Predictions of a model fitted to DFT for possibly hypothetical materials

With ML-DFT-r2SCAN, we obtain for SrNb13O28 (C2/m, No. 12) a ρ(300 K) of 167 uOhm cm.